Properties predicted by machine learning for known or invented materials:

Task: estimate the ML-r2SCAN result for Al4Ir3PtSr2 (space group I41/acd, #142).
Answer: ħω of the lowest plasmon 14.7 eV

Task: estimate the ML-r2SCAN result for GeS3Sc4 (space group I4/mmm, #139).
Answer: ħω of the lowest plasmon 18.5 eV

Q: What does ML-r2SCAN give for In3Mg2Ni (space group Cmcm, #63)?
A: The ħω of the lowest plasmon is 12.1 eV.

Task: estimate the ML-r2SCAN result for MnPt6Te (space group P4/mmm, #123).
Answer: ħω of the lowest plasmon 20.6 eV

Task: estimate the ML-r2SCAN result for As4La2Rh3Sc (space group P-4m2, #115).
Answer: ħω of the lowest plasmon 15.8 eV

Task: estimate the ML-r2SCAN+rVV10 result for Ac2S6V (space group C2/m, #12).
Answer: ħω of the lowest plasmon 15.4 eV

Task: estimate the ML-r2SCAN result for CaCu2MgMn2 (space group P-3m1, #164).
Answer: ħω of the lowest plasmon 11.3 eV

Q: What does ML-r2SCAN give for Al3Y3Zr2 (space group Cmcm, #63)?
A: The ħω of the lowest plasmon is 14.0 eV.

Q: What does ML-r2SCAN give for SrZr3In3Cu3Au6 (space group Immm)?
A: The ħω of the lowest plasmon is 12.1 eV.

Q: What does ML-r2SCAN give for Cu4Sc5Zn (space group P4/mmm, #123)?
A: The ħω of the lowest plasmon is 13.0 eV.

Q: What does ML-r2SCAN give for Ag3Ca2 (space group Immm, #71)?
A: The ħω of the lowest plasmon is 7.1 eV.

Q: What does ML-r2SCAN give for Ta3NbPd (space group C2/m)?
A: The ħω of the lowest plasmon is 19.8 eV.

Q: What does ML-r2SCAN give for Ir3Mg2PdSb4 (space group P-4m2, #115)?
A: The ħω of the lowest plasmon is 17.2 eV.

Q: What does ML-r2SCAN give for Ag4BSc5 (space group I4/m, #87)?
A: The ħω of the lowest plasmon is 11.8 eV.

Q: What does ML-r2SCAN give for Au5GaTi4 (space group P4/mmm, #123)?
A: The ħω of the lowest plasmon is 12.2 eV.

Task: estimate the ML-r2SCAN result for Ca4Cu2Ge8Ni2Zn (space group Cmmm, #65).
Answer: ħω of the lowest plasmon 14.7 eV